Machine-learning estimates, not calculations

Compound & Symmetry & System & Functional & Remark & Result \\
\hline
wurtzite BeO & - & Ta on Be's site next to interstitial K & ML-predicted HSE06 & - & energy gain upon Ta_Be(-1) + K_i(-1) → Ta_Be–K_i(-2) 2.17 eV \\
4H-SiC & - & Ti_Si-Be_i complex & estimated HSE06 & - & charge-neutral pair binding energy 0.79 eV \\
InP & F-43m & interstitial Ru atom carrying total charge +2, zinc-blende & surrogate r2SCAN & - & energy barrier for diffusion (excluding formation) 1.38 eV \\
α-Al2O3 & - & As on Al's site next to interstitial Cu & ML-HSE06 & - & binding energy (attraction positive) for As_Al(-2) + Cu_i(-1) → As_Al–Cu_i(-3) 1.49 eV \\
La2O3 & - & As on the O site paired with a O vacancy with charge -1, hexagonal & estimated r2SCAN & - & migration barrier 2.81 eV \\
wurtzite AlN & P63mc & As occupying one N site as a nearest neighbour of a single Al vacancy & ML-estimated HSE06 & shallow levels aren't counted & ε(-2/-3) − E_V 3.86 eV \\
cubic BAs & F-43m & substitutional F on the As site with a vacancy left by a missing B atom as its nearest neighbour & surrogate HSE06 & shallow levels aren't counted & location of ε(+1/0) above the valence band edge 0.25 eV \\
wurtzite GaN & - & Al_Ga-Nb_Ga complex & estimated HSE06 & - & stabilization energy of the pair in Al_Ga(0) + Nb_Ga(+1) → Al_Ga–Nb_Ga(+1) 0.03 eV \\
Hf0.5Zr0.5O2 in hafnia's polar orthorhombic form, with Hf and Zr in alternate (001) planes & - & nearest-neighbor pair of substitutional Ti on the Hf sublattice and a Re atom occupying a Zr site & estimated HSE06 & - & binding energy associated with Re_Zr(-2) + Ti_Hf(-2) → Re_Zr–Ti_Hf(-4) -0.26 eV \\
beta-Ga2O3 & C2/m & complex of Na on the Ga site and Zn on the Ga site & ML-predicted HSE06 & shallow levels aren't counted & ε(-1/-2) referenced to the valence band edge 1.63 eV \\
wurtzite ZnO & - & complex of a Cu atom occupying a Zn site and Y in place of one Zn atom & estimated HSE06 & - & binding energy evaluated at the valence band's top -0.09 eV \\
diamond cubic Si & Fd-3m & Ga on Si's site next to Ta on Si's site & surrogate HSE06 & - & binding energy when E_F lies at mid-gap 0.74 eV \\
ZrO2 & - & C interstitial in charge state +2, monoclinic & estimated r2SCAN & - & kinetic barrier to long-range diffusion 1.36 eV \\
anatase (TiO2) & - & complex of the Na_Ti substitutional defect and the F interstitial at nearest-neighbour separation & ML-estimated HSE06 & - & complex binding energy with E_F at the host's own trapped hole's level 0.52 eV \\
monoclinic HfO2 & P21/c & first-neighbour pair formed by the Re-on-Hf substitution and one Li atom in an interstitial position & ML-HSE06 & shallow levels aren't counted & 0/-1 level relative to the VBM 4.6 eV \\
diamond & - & S substituting for C with Cu on the C sublattice as its nearest neighbour & surrogate HSE06 & - & binding energy (positive if they attract) (between neutral defects) 6.5 eV \\
bixbyite Y2O3 & - & Ni on Y's site next to Zn on Y's site & estimated HSE06 & shallow levels aren't counted & 0/-1 charge-state transition energy above the VBM 1.46 eV \\
β-Si3N4 & - & Re atom at an interstitial site carrying total charge 0 & ML-r2SCAN & - & migration barrier 0.88 eV \\
zircon, ZrSiO4 & - & empty O lattice site with S on the O sublattice as its nearest neighbour & ML-HSE06 & shallow levels aren't counted & transition level above valence band (+4/+2) 0.92 eV \\
SiGe, ordered as zinc blende (the real alloy is random) & - & extra Fe atom between lattice sites next to Sb on the Si sublattice & surrogate HSE06 & - & binding energy (positive if they attract) (between neutral defects) 0.05 eV \\
c-BN & - & complex of As on the N site and interstitial F & ML-HSE06 & - & binding energy of the complex formed via As_N(0) + F_i(+1) → As_N–F_i(+1) 2.13 eV \\
bulk 2H-WSe2 & - & single Sb atom replacing W next to O on the Se sublattice & estimated HSE06 & - & binding energy (positive if they attract) (O_Se(0) + Sb_W(-1) → O_Se–Sb_W(-1)) 0.21 eV \\
diamond-cubic Ge & - & O on Ge's site next to Y on Ge's site & ML-estimated HSE06 & - & binding energy for all-neutral constituents 2.36 eV \\
sinoite (Si2N2O) & - & first-neighbour pair formed by Te substituting for N and P at a site normally held by O & estimated HSE06 & shallow levels aren't counted & ε(0/-2) − E_V 5.45 eV \\